Output of a DFT surrogate for possibly hypothetical materials.

[ML-r2SCAN+rVV10] H1 S2 (P321, No. 150): effective hole mass = 2.1 mₑ
[ML-r²SCAN] C3 Sb1 Si6 Tb10 Ti2 (P-3m1, No. 164): shear elastic modulus = 58 GPa
[ML-r²SCAN] Ti with Cl in solid solution (900 K): free energy change per solute atom on segregation from the bulk to grain boundaries = -0.4 eV
[ML-r2SCAN, quasi-harmonic to first order] Cu4CoS5 (P42/m): r2SCAN-calculated average linear thermal expansivity at T = 300 K = 9 ppm/°C
[ML-r²SCAN] PbPt2O6 (lead platinum oxide) (Pbcn, No. 60), (310) slab: IP = 6.4 eV
[ML-r2SCAN and HSE06] Y4MnTe7 (yttrium manganese telluride) (Cm, No. 8): static k value = 24
[ML-r²SCAN] Mn3Fe9C4 (manganese iron carbide) (P1, No. 1): average linear thermal expansivity at T = 300 K = 10 ppm/°C
[ML-r2SCAN+rVV10] F1 La1 Lu2 O4 (P4/mmm, No. 123): isotropic average of the lattice thermal conductivity tensor at 300 K without isotopic disorder (phonon Boltzmann equation, r2SCAN meta-GGA) = 6 W/m-K
[ML-r2SCAN+rVV10] glassy Sn0.49In0.42Al0.09Ox (remark: a learned potential made the glass): ρ = 6.5 g/cc
[an ML model of a dielectric-dependent hybrid with spin–orbit coupling] BaSnO3/Ba0.5Sr0.5Hf0.25Ti0.75O3 on SrTiO3(001) (remark: this method failed a lab check): conduction band offset Ec(second layer) − Ec(first layer) = 0.5 eV
[ML-r²SCAN] film of largely disordered SrW on a-ZrO2, interfacial oxygen 4.5 nm⁻² (remark: a learned potential made the glass; this method failed a lab check): Φm,eff = 3.4 eV
[ML-r2SCAN+rVV10] Pm-3m PdCu3(100) on P42/mnm TaO2(101), fit 2 (remark: this method failed a lab check): work of separation per unit area = 2.2 J/m²
[ML-r²SCAN] C8H4N2 (P2_1/c, No. 14), (010) slab: IP = 6.0 eV
[ML-r²SCAN] TiNb2Ge2 (P4/mbm), (101) surface: surface energy σ = 2.0 J/m²
[ML-r2SCAN+rVV10] Zr2O17 (zirconium oxide) (R-3m, No. 166), (02-21) slab: surface energy σ = 0.3 J/m²
[ML-r²SCAN] Ag2 Cd1 S3 Se1 Si1 (Cm, No. 8), (201) slab: surface energy σ = 0.4 J/m²
[ML-r²SCAN] Mg-Al-Zn compound Mg2AlZn9 (Cmm2, No. 35): estimated energy band gap = 0.0 eV
[ML-r²SCAN] ZnGa2SnN4 (zinc gallium tin nitride) (P-42m, No. 111): effective hole mass = 0.9 mₑ
[ML-r²SCAN] Ag2AuAsS4 (I-4): estimated energy band gap = 0.3 eV
[ML-r²SCAN] film of Pt3Ni on a-HfO2, interfacial oxygen 2 nm⁻² (remark: a learned potential made the glass): unrelaxed Wad = 2.1 J/m²
[ML-r2SCAN+U] CdMnS2 (cadmium manganese sulfide) (I-42d, No. 122): ΔHf = -1.0 eV atom⁻¹
[ML-r²SCAN] F4 H4 N1 Sc1 (P1, No. 1): high-frequency dielectric constant ε∞ (r2SCAN) = 2.2
[ML-r2SCAN+rVV10] BaCuSnSe3 (barium copper tin selenide) (P2_1/m, No. 11): ΔHf = -1.0 eV atom⁻¹
[ML-r²SCAN] Y2NiN2 (yttrium nickel nitride) (I4/mmm, No. 139): estimated energy band gap = 0.0 eV
[ML-r2SCAN+rVV10] film of CoAl (110) on spinel-type ZnGa2O4 (001) (remark: this method failed a lab check): interface separation energy = 1.4 J/m²
[ML-r2SCAN+D4] At1 La4 O4 Sb1 (P-1, No. 2): bulk modulus B0 = 65 GPa
[ML-r²SCAN] SrNbO3 (strontium niobium oxide) (Pm-3m, No. 221), (310) slab: electron work function = 2.6 eV
[ML-r²SCAN] Sc-Zr-Sn compound Sc5ZrSn3 (P6_3/mcm, No. 193), interchange of one Sc atom and one Zr atom, charge: 0: swap energy ΔE_swap for two nearby atoms = 0.3 eV
[ML-r2SCAN+rVV10] Im-3m W(110) on Im-3m W(111) (remark: this method failed a lab check): work of separation per unit area = 5.5 J/m²
[ML-RPBE] Ba1 F16 Rb1 Y3 Zr1 (P-1, No. 2), (101) slab: RPBE ΔE_ads(*H) = 1.5 eV
[ML-r²SCAN] Cu5Au2Ga (I4/mmm), (102) surface: surface energy σ = 1.3 J/m²
[ML-r²SCAN] Al1 Ga4 Hf1 O15 Rh3 Zn1 (C2, No. 5): ε_inf = 5.0